Sr2Li8BeBi4P2 (P21) by ML-DFT (r2SCAN) => formation enthalpy -0.72 eV atom⁻¹
C8H13NO5S (Cmc21) by ML-hybrid DFT (HSE06) => predicted E_g 5.36 eV
MoSi2(110)/monolayer h-BN junction by ML-r2SCAN+rVV10 with HSE06 band edges (remark: this method failed a lab check) => electron barrier height 2.61 eV
orthorhombic BiMg8Gd8O (Imm2, orthorhombic), Bi vacancy hopping, path: the easiest by ML-r2SCAN+rVV10 on a learned potential's paths => activation energy for migration 1.91 eV
AgGe13Pb17P (Pm) by ML-DFT (r2SCAN) => formation enthalpy 0.09 eV atom⁻¹
tetragonal Ba3As2 (I-42d, tetragonal), point defect v_Ba⁰, barium-rich environment by ML-r2SCAN+rVV10 => E_form 3.46 eV
junction between InAs and HgxZn1−xTe (x = 0.5) on a (001) CdTe substrate by ML-HSE06 + spin-orbit coupling (remark: this method failed a lab check) => valence band offset E_v(InAs) − E_v(Hg0.5Zn0.5Te) 0.01 eV
monoclinic Zn7B2W7S2O29 (Cc, monoclinic) by ML-hybrid DFT (HSE06) => predicted E_g 3.57 eV
orthorhombic ZnNi5Si2 (Cmmm, orthorhombic) by ML-DFT (r2SCAN) => plasma energy ħω_p 4.17 eV
melt-quenched amorphous S65Ge25Sb10 by an ML model of a learned potential => ρ_mass 2.85 g/cm³
ScH2 on Cd2SeTe(110) by ML-DFT (r2SCAN) => interface energy -0.07 J m⁻²
melt-quenched amorphous SiO2-Ta2O5 (molar ratio 69.3:30.7) by an ML model of a learned potential => ρ_mass 4.37 g/cm³
monoclinic Zn5Pt2Y4 (P2/m, monoclinic) by ML-DFT (r2SCAN) => K_0 76 GPa
melt-quenched amorphous SiO2-La2O3-Al2O3-B2O3 (molar ratio 73.4:13.9:8.9:3.8) by ML-r2SCAN+rVV10 (remark: a learned potential made the glass) => elastic modulus 69 GPa
orthorhombic Y3Ge5(011)/tetragonal ZnCl2(110) by ML-r2SCAN+rVV10 with HSE06 band edges (remark: this method failed a lab check) => electron barrier height 1.40 eV
rhombohedral Fe5Ni5Ge2Pt8(10-11) (R3, rhombohedral) by an ML model of the study of adsorption in HSE06 (starting from r2SCAN's structures) => HSE06-calculated carbon adsorption energy ΔE_C 2.59 eV